Surrogate-model predictions

Compound & Symmetry & System & Functional & Result \\
\hline
theta-aluminium oxide & - & N–C defect pair (N_O–C_O) & ML-estimated DFT-HSE06 & binding energy of the complex (C_O (q = +3) + N_O (q = +1) -> (C_O–N_O) (q = +4), energy released on pairing) 3.04 eV \\
zinc-blende boron monoarsenide & - & O–Fe defect pair (O_As–Fe_B) & ML-predicted DFT-HSE06 & binding energy of the complex (Fe_B (q = -1) + O_As (q = +1) -> (Fe_B–O_As) (q = 0), energy released on pairing) 1.97 eV \\
quartz (silicon dioxide) & P3₂21, No. 154 & K–H defect pair (Kᵢ–Hᵢ) & ML-estimated DFT-HSE06 & binding energy of the complex (n-type limit, E_F = E_c, energy released on pairing) -0.38 eV \\
diamond cubic elemental silicon & Fd3̄m, No. 227 & Cr–Co defect pair (Crᵢ–Coᵢ) & estimated DFT-HSE06 & binding energy of the complex (Coᵢ (q = 0) + Crᵢ (q = 0) -> (Coᵢ–Crᵢ) (q = 0), energy released on pairing) 0.58 eV \\
ordered Hf₀.₅Zr₀.₅O₂ & Pc, No. 7 & Cu–C defect pair (Cu_Zr–C_O), ordered alloy phase & ML-estimated DFT-HSE06 & binding energy of the complex (neutral defects, energy released on pairing) 6.86 eV \\
zinc-blende Si₀.₅Ge₀.₅ & - & vanadium replacing Ge complexed with H replacing Si, ordered alloy phase & ML-DFT-HSE06 & binding energy of the complex (p-type limit, E_F = E_v, energy released on pairing) 1 eV \\
wurtzite gallium(III) nitride & P6₃mc, No. 186 & Zn–Sb defect pair (Zn_Ga–Sb_Ga) & surrogate DFT-HSE06 & binding energy of the complex (E_F = E_v + E_g/2, energy released on pairing) 0.94 eV \\
monoclinic hafnium dioxide & - & Mo–Br defect pair (Mo_Hf–Br_O) & ML-DFT-HSE06 & binding energy of the complex (Br_O (q = +3) + Mo_Hf (q = +2) -> (Br_O–Mo_Hf) (q = +5), energy released on pairing) -1.28 eV \\
wurtzite AlN & P63mc & Sn on Al's site next to interstitial Mn & estimated DFT-HSE06 & binding energy of the complex (p-type limit, E_F = E_v, energy released on pairing) -1.87 eV \\
wurtzite ZnO & P63mc & Ga on Zn's site next to interstitial Fe & estimated DFT-HSE06 & binding energy of the complex (Ga_Zn (q = +1) + Feᵢ (q = 0) -> (Ga_Zn–Feᵢ) (q = +1), energy released on pairing) -0.08 eV \\
tetragonal germanium oxide & - & Ta–Ga defect pair (Ta_Ge–Ga_Ge) & estimated DFT-HSE06 & binding energy of the complex (Ga_Ge (q = -1) + Ta_Ge (q = +1) -> (Ga_Ge–Ta_Ge) (q = 0), energy released on pairing) 0.5 eV \\
monoclinic zirconium oxide & P2₁/c, No. 14 & Zr–Ti defect pair (Zrᵢ–Ti_Zr) & ML-estimated DFT-HSE06 & binding energy of the complex (Fermi level at the host's own trapped hole's level, energy released on pairing) 0.48 eV \\